Crystal  Symmetry  Method  Electron effective mass m* [m0]
Tl2CeBiTe4  P2/m  ML-r2SCAN+rVV10  0.252
Y₂Tl₄Cd₆Te₁₀S  C2/c, monoclinic  ML-r2SCAN+rVV10  0.48
Sr2SnGeSe4  R-3m  ML-HSE06 with spin-orbit coupling where it matters  0.260
K4Rb2SbAs  P-6m2  ML-r2SCAN+rVV10  0.165
Ba₃CaSi₂O₈  P3̄, trigonal  ML-r2SCAN meta-GGA  0.84
YTe3SeI3Cl  F222  ML-r2SCAN+rVV10  0.65
TlGaAl₂S₅  Pna2₁, orthorhombic  ML-r2SCAN+rVV10, without spin-orbit coupling, over all directions  1.13
RbZnAsS4  I4/mcm  ML-r2SCAN+rVV10  0.76
C₆H₁₂N₂O₇Te  P1̄, triclinic  ML-r2SCAN+rVV10  4.4
C₂H₉N₅S₇  P1̄, triclinic  ML-r2SCAN+rVV10  2.57
LiLuBi₂Te₃S₂  P1̄, triclinic  ML-r2SCAN, over all directions  0.33
C₃H₈NO₆PNi  P2₁/c, monoclinic  ML-r2SCAN+rVV10  26.3
C₄H₁₀K₂O₁₂P₄Zn₂  P1̄, triclinic  ML-r2SCAN+rVV10  0.68
Cs₄Bi₄Te₃H₄SeO₂₂  C2/c, monoclinic  ML-r2SCAN meta-GGA  1.38
Fr2NaI2Br  P-3m1  ML-r2SCAN+rVV10  0.31
LiAlSiS₄  Pc, monoclinic  ML-r2SCAN+rVV10  0.87
RbGdTe2  R-3m  ML-r2SCAN+rVV10  0.60
AlCd₂Ga₂AgSe₇  C2/c, monoclinic  ML-r2SCAN+rVV10  0.157
NaCdOF  P4/mmm, tetragonal  ML-r2SCAN meta-GGA  0.30
Y₄Se₅Te  Pca2₁, orthorhombic  ML-r2SCAN+rVV10  0.43
Na₂CoCl₄  Fm3̄m, cubic  ML-r2SCAN+U+rVV10  28
Fr₂ReCl₆  Fm3̄m, cubic  ML-r2SCAN+rVV10  3.9
SbP₂SO₅  R3̄c, rhombohedral  ML-r2SCAN+rVV10  2.73
Sr₃CuZrS₆  P1̄, triclinic  ML-r2SCAN+rVV10  3.7
NiSnGe₂O₇  R3̄, rhombohedral  ML-r2SCAN+U  0.29
C₅H₅CuIN₃O₂  P2₁/c, monoclinic  ML-r2SCAN+rVV10  5.8
LiCuCdGeS4  I-4  ML-r2SCAN meta-GGA  0.254
KRa₃B₃P₆H₂O₂₄  P1̄, triclinic  ML-r2SCAN meta-GGA  0.51
Na₂CdFeO₄  P2/m, monoclinic  ML-r2SCAN+U  1.65
KAlAs₂S₇  C2, monoclinic  ML-r2SCAN meta-GGA  1.19
Ca2NaBr5  P-1  ML-r2SCAN+rVV10  0.54
TaOAt₂  C2/m, monoclinic  ML-r2SCAN+rVV10  0.66